# Values estimated by a neural network for real and hypothetical materials (not first-principles results)

Calculations on NaLaFeUO6 in Cm with ML-r2SCAN+U yield a Poisson ratio of 0.331. Calculations on tetragonal Os$_3$FeY$_2$Si$_4$ in #115 with ML-r²SCAN yield a Poisson ratio of 0.309. Calculations on ScPtGe in Pnma with ML-r²SCAN yield a Poisson ratio of 0.328. Calculations on tetragonal Ag$_2$Rh$_5$Mn in #139 with ML-r²SCAN yield a Poisson ratio of 0.312. Calculations on rhombohedral LaScB$_2$O$_6$ in #148 with ML-r²SCAN yield a Poisson ratio of 0.340. With ML-r²SCAN, we obtain for orthorhombic AuSr$_2$GeSe$_5$ in #36 a Poisson ratio of 0.313. Calculations on monoclinic Ag$_{14}$Ga$_5$Ca$_3$ in #12 with ML-r²SCAN yield a Poisson ratio of 0.357. With ML-r²SCAN, we obtain for MnCo2V5 in Fmm2 a Poisson ratio of 0.287. With ML-r²SCAN, we obtain for cubic Ir$_4$InS$_8$ in #216 a Poisson ratio of 0.353. With ML-r²SCAN, we obtain for tetragonal In$_5$RhPd in #123 a Poisson ratio of 0.339. With ML-r²SCAN, we obtain for Sc2NbGa6Fe2 in Amm2 a Poisson ratio of 0.260. With ML-r²SCAN, we obtain for orthorhombic RhMo$_2$Ni$_7$ in #33 a Poisson ratio of 0.324.